Estimates, from a fitted model

# ML-estimated refraction index
BaCaCl2F2, 1.64
Ni0.8Co0.2O, 2.32
KBAg2RuO5, 2.26
Rb3In3SnTe7, 2.84
F2NNaO4Se2, 1.69